Machine-learning estimates, not calculations

P-6m2 NbN(10-10)/Cmcm SrSn(111) by ML-predicted r²SCAN+rVV10 → work of separation 1.41 J/m²
P42/mnm CrO2(110)/R-3m CuGaO2(01-12) by ML-predicted r²SCAN+rVV10 (remark: this method failed a lab check: work of separation) → work of separation 1.45 J/m²
I4/mcm CoSn2(101)/Im-3m Ir3Ge7(110) by ML-predicted r²SCAN+rVV10 → work of separation 1.89 J/m²
P-3m1 PtSe2(0001)/Fm-3m KCl(100) by ML-predicted r²SCAN+rVV10 (remark: this method failed a lab check: work of separation) → work of separation 0.26 J/m²
Rh(111) on HfSi(111) (FeB structure) by ML-predicted r²SCAN+rVV10 (remark: this method has passed no lab check, and failed one on pairs that react) → work of separation 4.71 J/m²
P-421m BaSe3(100)/R-3m GaGeTe(0001) by ML-predicted r²SCAN+rVV10 → work of separation 0.29 J/m²
Fd-3m Si(110) on I-42d AgGaTe2(101) by ML-predicted r²SCAN+rVV10 → work of separation 1.39 J/m²
Cmcm InVO4(010)/P63mc ZnO(0001)A by ML-predicted r²SCAN+rVV10 → work of separation 1.78 J/m²
K(110) on CaWO4(112) by ML-predicted r²SCAN+rVV10 (remark: this method failed a lab check: a work of adhesion's change between two substrates) → work of separation 0.64 J/m²
P63mc Ru7B3(10-10)/P63/mmc Co(10-11) by ML-predicted r²SCAN+rVV10 → work of separation 4.71 J/m²
P63/mmc Ti(0001)/P2/c MgWO4(110) by ML-predicted r²SCAN+rVV10 (remark: this method failed a lab check: work of separation) → work of separation 2.97 J/m²
P63/mmc Zn(10-10) on R-3m NaYS2(0001) by ML-predicted r²SCAN+rVV10 (remark: this method failed a lab check: work of separation) → work of separation 0.44 J/m²
Cmcm BaPdS2(010)/P63mc InN(10-10) by ML-predicted r²SCAN+rVV10 → work of separation 1.55 J/m²
Pm-3m SrZrO3(100)/Fd-3m C(100) by ML-predicted r²SCAN+rVV10 → work of separation 2.22 J/m²
I-42d CdGeAs2(100)/C2/m Al2O3(100) by ML-predicted r²SCAN+rVV10 → work of separation 0.27 J/m²
Ir(001) on Mo-terminated Mo2B(001) by ML-predicted r²SCAN+rVV10 (remark: this method has passed no lab check, and failed one on pairs that react) → work of separation 6.32 J/m²
Pm-3m SrHg(100) on I4/mcm Zr2Ni(211) by ML-predicted r²SCAN+rVV10 → work of separation 2.29 J/m²
I4/mcm Zr2Si(001)/Fd-3m TiW(100) [bcc (100)] by ML-predicted r²SCAN+rVV10 → work of separation 4.61 J/m²
Fm-3m Co(111)/Fm-3m CaO(100) by ML-predicted r²SCAN+rVV10 (remark: this method failed a lab check: work of separation) → work of separation 1 J/m²
Pm-3m YbIn(110)/Pm-3m YZn(110) by ML-predicted r²SCAN+rVV10 → work of separation 1.91 J/m²
P-3m1 BaMg2As2(10-11)/I4/mmm Sr4As2O(110) by ML-predicted r²SCAN+rVV10 → work of separation 0.93 J/m²
Fm-3m Ar(111)/P3121 AlPO4(0001) by ML-predicted r²SCAN+rVV10 → work of separation 0.2 J/m²
P21/c TaON(11-1) on I41/amd GdVO4(110) by ML-predicted r²SCAN+rVV10 → work of separation 1.59 J/m²
P63/mmc La(0001) on R-3m CsICl2(01-12) by ML-predicted r²SCAN+rVV10 (remark: this method failed a lab check: work of separation) → work of separation 2.63 J/m²
Fm-3m YSb(100)/Fm-3m SnF3(100) by ML-predicted r²SCAN+rVV10 (remark: this method failed a lab check: work of separation) → work of separation 0.76 J/m²
P21212 Pd7Se4(100)/Cmc21 Zn2PN3(100) by ML-predicted r²SCAN+rVV10 (remark: this method failed a lab check: work of separation) → work of separation 1.48 J/m²
Pm-3m CsPbF3(110)/I-42d CuAlTe2(110) by ML-predicted r²SCAN+rVV10 → work of separation 0.84 J/m²
F-43m GaN(110)/Pnma MgB4(101) by ML-predicted r²SCAN+rVV10 → work of separation 2.59 J/m²
C2/c Ta6S(001) on P42/n Nb3Si(110) by ML-predicted r²SCAN+rVV10 → work of separation 5.43 J/m²
P6/mmm TiB2(0001)/I4/mcm W2B(211) by ML-predicted r²SCAN+rVV10 → work of separation 6 J/m²
Cmcm ZrGe2(021)/Fm-3m Co2FeAl(110) by ML-predicted r²SCAN+rVV10 → work of separation 2.83 J/m²
Pm-3m BaSnO3(110) on P-43m Cu3TaSe4(110) by ML-predicted r²SCAN+rVV10 → work of separation 1.02 J/m²